Estimated by a model fitted to DFT

estimated HSE06 gives Nb on Hf's site next to Nb on Hf's site in monoclinic HfO2 (P21/c) (remark: shallow levels aren't counted) a (+1/0) donor level above the valence band of 3.73 eV.
ML-predicted HSE06 gives a pair made of oxygen-site sulfur and tin-site zinc (S_O–Zn_Sn) in tetragonal rutile SnO2 (remark: shallow levels aren't counted) a (+5/+4) transition level above the valence band of 0.51 eV.
estimated HSE06 gives migration of the carbon interstitial in zinc-blende ZnTe (F-43m) (q = -1) a migration barrier of 0.77 eV.
estimated HSE06 predicts that a pair made of oxygen-site nitrogen and interstitial fluorine (N_O–F_i) in beta-Ga2O3 (C2/m) has an E_bind (energy cost of separating the pair) for (N_O-F_i)^-1 formed from N_O^0 + F_i^-1 of 0.14 eV.
ML-estimated HSE06 predicts that a pair made of interstitial hydrogen and interstitial manganese (H_i–Mn_i) in zinc-blende ZnS has an E_bind (energy cost of separating the pair) for neutral defects of 2.39 eV.
estimated HSE06 gives a pair made of oxygen-site carbon and yttrium-site silicon (C_O–Si_Y) in cubic Y2O3 (Ia-3) (remark: shallow levels aren't counted) a (0/-1) acceptor level above the valence band of 3.54 eV.
estimated HSE06 gives a pair made of nitrogen-site carbon and interstitial chromium (C_N–Cr_i) in zinc-blende BN an E_bind (energy cost of separating the pair) for (C_N-Cr_i)^-1 formed from C_N^-1 + Cr_i^0 of 0.59 eV.
surrogate HSE06 predicts that Al on Si's site next to Nb on Si's site in beta-Si3N4 (P63/m) (remark: shallow levels aren't counted) has a (+1/0) donor level above the valence band of 0.03 eV.
surrogate HSE06 predicts that F on O's site next to Sc on Ge's site in alpha-quartz GeO2 (P3121) (remark: shallow levels aren't counted) has a (+2/+1) double donor level above the valence band of 0.37 eV.
estimated HSE06 gives a vacancy of Hf next to interstitial Mn in HfZrO4 (Pc) (an ordered alloy) (remark: shallow levels aren't counted) a (+3/+2) triple donor level below the conduction band of 4.31 eV.
estimated HSE06 gives a pair made of aluminum-site silicon and interstitial sodium (Si_Al–Na_i) in theta-Al2O3 an E_bind (energy cost of separating the pair) for (Si_Al-Na_i)^+2 formed from Si_Al^+1 + Na_i^+1 of -0.45 eV.
ML-predicted HSE06 gives a pair made of carbon-site oxygen and interstitial copper (O_C–Cu_i) in 4H-SiC (remark: shallow levels aren't counted) a (0/-1) acceptor level above the valence band of 3.03 eV.
ML-HSE06 predicts that a pair made of antimony-site sulfur and gallium-site silicon (S_Sb–Si_Ga) in cubic GaSb has an E_bind (energy cost of separating the pair) for neutral defects of 0.56 eV.
ML-HSE06 predicts that B on Cd's site next to a vacancy of Te in zinc-blende CdTe (F-43m) has an E_bind (energy cost of separating the pair) for E_F at the VBM of -0.56 eV.
ML-predicted HSE06 predicts that a pair made of a substitutional indium impurity and interstitial chlorine (In_Si–Cl_i) in Si-I has an E_bind (energy cost of separating the pair) for (In_Si-Cl_i)^0 formed from In_Si^-1 + Cl_i^+1 of 0.73 eV.
ML-predicted HSE06 gives a pair made of indium-site aluminum and oxygen-site sulfur (Al_In–S_O) in cubic In2O3 an E_bind (energy cost of separating the pair) for (Al_In-S_O)^+6 formed from Al_In^0 + S_O^+6 of 1.15 eV.
ML-HSE06 predicts that a pair made of zirconium-site silicon and zirconium-site zinc (Si_Zr–Zn_Zr) in monoclinic ZrO2 (P2_1/c) (remark: shallow levels aren't counted) has a (-2/-3) triple acceptor level above the valence band of 5.13 eV.
ML-estimated HSE06 predicts that migration of the beryllium interstitial in rhombohedral LaAlO3 (R-3c) (q = +2) has a migration barrier of 1.29 eV.
surrogate HSE06 predicts that a pair made of hafnium-site niobium and silicon-site scandium (Nb_Hf–Sc_Si) in hafnon (HfSiO4) (remark: shallow levels aren't counted) has a (+1/0) donor level above the valence band of 0.46 eV.
ML-estimated HSE06 gives a pair made of a substitutional zirconium impurity and interstitial carbon (Zr_Ge–C_i) in diamond-cubic Ge (Fd-3m) (remark: shallow levels aren't counted) a (+1/0) donor level above the valence band of 0.17 eV.
estimated HSE06 predicts that a pair made of aluminum-site lithium and interstitial oxygen (Li_Al–O_i) in w-AlN (remark: shallow levels aren't counted) has a (+2/+1) double donor level above the valence band of 0.27 eV.
ML-r2SCAN predicts that migration of the antimony interstitial in anatase TiO2 (I4_1/amd) (q = -1) has a migration barrier of 0.98 eV.
ML-predicted HSE06 gives a pair made of a gallium monovacancy and interstitial chromium (V_Ga–Cr_i) in 3C-GaP (remark: shallow levels aren't counted) a (0/-1) acceptor level above the valence band of 0.47 eV.
surrogate HSE06 gives migration of the titanium interstitial in diamond-cubic C (Fd-3m) (q = +4) a migration barrier of 2.22 eV.